Estimates, from a fitted model

For each compound: ML-estimated band gap [electron volts]; ML-estimated average atomic volume [Å³]; ML-estimated heat of formation [eV per atom]
Lu0.15Ho0.85VO4 3.73 13.2 -3.19
K2LiYCl6 7.01 26 -2.43
CdGa0.99In0.01PS 2.32 22 -0.66
Ca2Pd6S11 1.03 19.0 -0.72
EuCd0.8Zn0.2GeSe4 2.18 27 -1.06
rubidium hafnium chloride 5.25 29 -2.30
indium monoxide 1.75 17.5 -1.59
monoclinic Sr6SeS5 (C2/m) 4.00 28 -2.44